Estimated by a model fitted to DFT

Task: estimate the ML-estimated r2SCAN+rVV10 result for P63/mmc PdTe(10-10) on Pm-3m FeRh(110).
Answer: W_sep 2.15 J m-2

Q: What does ML-estimated r2SCAN+rVV10 give for rock-salt HoS(100) on a cubic ZnSe(110) substrate (remark: this method failed a lab check: work of separation)?
A: The W_sep is 0.96 J m-2.

Q: What does ML-estimated r2SCAN+rVV10 give for Ti(0001) bonded to LiAlO2(100) (remark: this method failed a lab check: a work of adhesion's change between two substrates)?
A: The W_sep is 1.28 J m-2.

Task: estimate the ML-estimated r2SCAN+rVV10 result for cubic Nb3Sn(110) on a C49 ZrSi2(010) substrate.
Answer: W_sep 4.97 J m-2

Task: estimate the ML-estimated r2SCAN+rVV10 result for rhombohedral Ti5Al2C3(0001) on a cubic MgSe(100) substrate (remark: this method failed a lab check: work of separation).
Answer: W_sep 2.08 J m-2

Task: estimate the ML-estimated r2SCAN+rVV10 result for hexagonal WC(10-10) on a rhombohedral B6P(10-11) substrate (remark: this method failed a lab check: work of separation).
Answer: W_sep 3.81 J m-2

Q: What does ML-estimated r2SCAN+rVV10 give for ε-ZnO2H2(010) on a rhombohedral Al2O3(0001) substrate?
A: The W_sep is 2.09 J m-2.

Task: estimate the ML-estimated r2SCAN+rVV10 result for Cmcm BaPd(010) on F-43m LuNiSb(110) (remark: this method failed a lab check: work of separation).
Answer: W_sep 1.36 J m-2

Task: estimate the ML-estimated r2SCAN+rVV10 result for bcc W(110) on a monoclinic HfZrO4(001) [ferroelectric hafnia (100)] substrate (remark: this method failed a lab check: work of separation).
Answer: W_sep 2.2 J m-2

Task: estimate the ML-estimated r2SCAN+rVV10 result for Fm-3m La(100) on P-421c Pd4Se(001).
Answer: W_sep 4.17 J m-2

Task: estimate the ML-estimated r2SCAN+rVV10 result for rock-salt TbAs(100) on a hexagonal Re(0001) substrate.
Answer: W_sep 2.52 J m-2

Q: What does ML-estimated r2SCAN+rVV10 give for orthorhombic BaPd(111) on a cubic Yb(100) substrate?
A: The W_sep is 1.52 J m-2.